Values estimated by a neural network (not simulated directly)

Compound; Space group; Method; Elastic constant C33 [GPa]
Mg2VPd8; No. 12; ML-r2SCAN meta-GGA; 214
Rb3ScTl3In9Se18; Pm; ML-r²SCAN+rVV10 and r²SCAN; 49
Fe2AlSb3O12; No. 65; ML-r²SCAN+U; 473
Y8SnGe2Bi4Te7; No. 166; ML-r²SCAN+rVV10; 78
Nb2RuIr5; No. 55; ML-r2SCAN meta-GGA; 547
BeCr3Te4; No. 92; ML-r2SCAN meta-GGA; 68
Ti(PbO3)2; No. 14; ML-r2SCAN meta-GGA; 211
Cs3Sc3Ga2Sb2O12; No. 58; ML-r2SCAN meta-GGA; 115
YOs2B2; Fddd; ML-r2SCAN meta-GGA; 309
Tm2CdGa3; No. 194; ML-r2SCAN meta-GGA; 140
V4W3Rh; No. 47; ML-r2SCAN meta-GGA; 404
Sr3LaZn2; No. 26; ML-r2SCAN meta-GGA; 36
GaSiSb3As3; No. 147; ML-r2SCAN meta-GGA; 38
Ce3Cu3Sn2Ge4; No. 63; ML-r2SCAN meta-GGA; 139
TmCrTa4; No. 55; ML-r2SCAN meta-GGA; 209
CaPdMg2Si; Imm2; ML-r2SCAN meta-GGA; 96